Estimated by a model fitted to DFT

Compound; Symmetry; Case; Method; Result
GaSb; F-43m; Ge migration by the vacancy mechanism, zinc-blende, on Ga's site, paired with a vacancy of Ga, charge -1; ML-predicted HSE06; activation energy for migration 1.75 eV
La2O3; P-3m1; migration of interstitial Te, hexagonal, charge +2; ML-estimated HSE06; migration energy 1.28 eV
BN; -; diffusing Bi interstitials [-1], zinc-blende; ML-HSE06; energy barrier for diffusion (excluding formation) 2.29 eV
ZnTe; F-43m; F migration by the vacancy mechanism, zinc-blende, on Te's site, paired with a vacancy of Te, charge +1; estimated r2SCAN; migration barrier 2.04 eV
AlAs; F-43m; S migration by the interstitial mechanism, zinc-blende, charge +2; surrogate r2SCAN; hopping barrier for long-range diffusion 1.29 eV
cubic Cu2O; #224; vanadium diffusing interstitially, cuprite, neutral charge state; ML-predicted r2SCAN; migration barrier 0.69 eV
WSe2; -; +1 state of Br interstitial, bulk 2H; ML-predicted HSE06; migration energy 0.98 eV
SiC; -; +2 state of vacancy-assisted Sn on C sites (with V_C), 4H; ML-r2SCAN; migration barrier 6.8 eV
TiO2; -; Re interstitial carrying total charge +2, rutile; ML-estimated r2SCAN; long-range migration barrier 2.13 eV
LaAlO3; R-3c; Hf migration by the interstitial mechanism, rhombohedral, charge +2; ML-estimated HSE06; rate-limiting migration barrier 1.8 eV
monoclinic ZrO2; -; Zn(i) in charge state 0; ML-r2SCAN; activation energy for migration 2.2 eV
SiO2; P3221; +2 state of interstitially diffusing Cu, α-quartz; ML-predicted r2SCAN; long-range migration barrier 0.12 eV
Sc2O3; -; Ge(i) [-2], bixbyite; estimated r2SCAN; migration barrier 1.45 eV
GeO2; P42/mnm; interstitially diffusing S with charge +2, rutile; ML-r2SCAN; hopping barrier for long-range diffusion 1.37 eV
hcp Ru; -; substitutional Cr on the Ru sublattice diffusing with a Ru vacancy; ML-estimated r2SCAN; long-range migration barrier 2.12 eV
YOF; R-3m; interstitial Cr atom in the +3 charge state, rhombohedral; ML-predicted r2SCAN; kinetic barrier to long-range diffusion 2.01 eV